{"compound": "Al2TiO5", "space_group": "Cmcm", "system": "(100) surface, from the bulk band edges", "method": "ML-HSE06", "E_vac − E_VBM [eV]": 7.6}
{"compound": "Rb3NaPb4 (112) surface", "space_group": "Cmcm", "system": "from the bulk band edges", "method": "ML-r2SCAN", "E_vac − E_VBM [eV]": 2.6}